Provenance: each value below was estimated by a machine-learned model emulating the named method, and none was calculated or measured. Some random noise has been added.

Here the E_bind (neutral pair from neutral constituents, isolated defects minus complex) for Cr on Ga's site next to Pt on Ga's site in wurtzite GaN (P63mc) is given by ML-DFT-HSE06 as about 1.19 eV.
For a system consisting of Rh(001) in contact with fluorite-structured CaF$_2$(111) across an interface containing O at a dose of 2.0e14 cm^-2 (remark: this method failed a lab check: a work of adhesion's change between two substrates), the ML-r²SCAN+rVV10 interfacial work of separation (both surfaces relaxed, impurity retained by the one that binds it more strongly) is 0.61 J/m2.
Method: ML-DFT-r2SCAN; property: relaxed work of separation (cost per unit area of detaching the film, with the impurity on the more favourable face); structure: the Re(0001)/TaN-ended TaN(11$\bar{2}$1) (ε-TaN type) interface with N at a coverage of 0.25 ML (remark: not checked against measurements); value: 3.0 J/m2.
The ML-DFT-HSE06 value of the E_bind for neutral defects (positive = bound) for substitutional Sb on the In site next to a P vacancy defect in zinc-blende indium(III) phosphide (F-43m) is about 2.3 eV.
In the ML-DFT-r2SCAN description of an interstitial Cl atom at the interface between Y$_{0.8}$Ta$_{0.2}$O$_{1.7}$ and SiGe$_3$(001) (remark: an idealized interface; a learned potential made the glass), the bulk-to-interface segregation energy is about -3.5 eV.
For the binding energy (positive if bound) for neutral defects for the Be_{Ge}–Na_{i} pair in α-Ge, the ML-DFT-HSE06 value is about 1.0 eV.
The ML-DFT-r2SCAN number for the film-substrate work of separation (including relaxation, with the impurity remaining on the surface where it is more stable) of the Pt(111)/ZrO$_2$(001) (tetragonal zirconia type) boundary decorated with a sheet density of 1.3e15 O atoms per cm² (remark: not checked against measurements) is 0.02 J/m2.
For the work of adhesion (energy per area to part the interface into relaxed surfaces, leaving the impurity where the energy is lower) for TiN(001)/CuAl2-structured Ni$_2$B(101) with 5.0 atoms of N per square nanometre between film and substrate (remark: this method has passed no lab check, and failed one on pairs that react), the ML-r²SCAN+rVV10 value is about 1.6 J/m2.
[ML-DFT-HSE06] The pairing energy for neutral pair from neutral constituents (> 0 is attractive) for the Ru–C complex (Ru(Zr)–C(O)) in monoclinic zirconium dioxide is 2.9 eV.
Our ML-DFT-r2SCAN estimate of the segregation energy per atom (most stable interface position minus a position inside the semiconductor) for Ru at an interstitial site at the buried interface of NbSi$_2$-covered Ge(110) (remark: an idealized interface) is -2.8 eV.
